Machine-learning estimates, not calculations

Q: What does surrogate r²SCAN+rVV10 give for cubic GaAs (100) on top of rhombohedral NaInSe2 (10-14)?
A: The work of separation is 0.72 J/m².

Q: What does surrogate r²SCAN+rVV10 give for tetragonal CdZnTe2 (001) [zincblende (100)] on top of cubic BaO (100)?
A: The work of separation is 0.68 J/m².

Task: estimate the surrogate r²SCAN+rVV10 result for cubic CoSi2 (110) on top of cubic LuMg (100).
Answer: work of separation 3.68 J/m²

Q: What does surrogate r²SCAN+rVV10 give for Fm-3m Pt(100) on P63/mmc Ti2InN(0001)?
A: The work of separation is 6.96 J/m².

Q: What does surrogate r²SCAN+rVV10 give for tetragonal Ta2Ni (110) on top of hexagonal BeO (11-20) (remark: this method failed a lab check: work of separation)?
A: The work of separation is 1.62 J/m².

Q: What does surrogate r²SCAN+rVV10 give for the Na (110)–orthorhombic perovskite-type SrSnO3 (001) interface (remark: this method failed a lab check: a work of adhesion's change between two substrates)?
A: The work of separation is 1.7 J/m².

Q: What does surrogate r²SCAN+rVV10 give for F-43m YNiBi(110) on F-43m Li2AgSb(110)?
A: The work of separation is 1.91 J/m².

Task: estimate the surrogate r²SCAN+rVV10 result for cubic TiW (111) [bcc (111)] on top of rhombohedral KErS2 (10-14) (remark: this method failed a lab check: work of separation).
Answer: work of separation 1.61 J/m²